{"formula": "Zr3GaN", "sg": "Cmcm", "xc": "ML-DFT (r2SCAN)", "remark": "probably metallic, and in good metals electrons carry most of the heat", "minimum lattice thermal conductivity κ_min [W/(m·K)]": 1.2}
{"formula": "SrCaSc2As6Au2", "sg": "R-3m", "xc": "ML-DFT (r2SCAN)", "remark": "probably metallic, and in good metals electrons carry most of the heat", "minimum lattice thermal conductivity κ_min [W/(m·K)]": 0.58}
{"formula": "YFeCo5Bi", "sg": "R-3m", "xc": "ML-DFT (r2SCAN)", "remark": "probably metallic, and in good metals electrons carry most of the heat", "minimum lattice thermal conductivity κ_min [W/(m·K)]": 0.74}
{"formula": "In7AgSnAu", "sg": "Pmm2", "xc": "ML-DFT (r2SCAN)", "remark": "probably metallic, and in good metals electrons carry most of the heat", "minimum lattice thermal conductivity κ_min [W/(m·K)]": 0.34}
{"formula": "AuSnSe2", "sg": "P4_2/m", "xc": "ML-r2SCAN+rVV10", "minimum lattice thermal conductivity κ_min [W/(m·K)]": 0.25}
{"formula": "Mg3La2", "sg": "C2/m", "xc": "ML-DFT (r2SCAN)", "remark": "probably metallic, and in good metals electrons carry most of the heat", "minimum lattice thermal conductivity κ_min [W/(m·K)]": 0.46}
{"formula": "Si3GeSb8As4", "sg": "R-3m", "xc": "ML-r2SCAN+rVV10", "remark": "probably metallic, and in good metals electrons carry most of the heat", "minimum lattice thermal conductivity κ_min [W/(m·K)]": 0.49}
{"formula": "NiAg4", "sg": "Imma", "xc": "ML-DFT (r2SCAN)", "remark": "probably metallic, and in good metals electrons carry most of the heat", "minimum lattice thermal conductivity κ_min [W/(m·K)]": 0.68}